Machine-learning estimates for materials that may not exist (not simulated directly).

With ML-r2SCAN with HSE06 band edges, we obtain for the ScNi<sub>2</sub>/InAlAs<sub>2</sub>(110) interface (remark: this method failed a lab check) an electron barrier of 0.3 eV.